Machine-learning estimates, not calculations

{"compound": "Rh2P(110) on Pt5Se4(001)", "method": "ML-r2SCAN+rVV10", "separation work [J/m^2]": 1.85}
{"compound": "Rh(110) on Ge2ON2(110)", "method": "ML-r2SCAN+rVV10", "remark": "this method failed a lab check: work of separation", "separation work [J/m^2]": 2.33}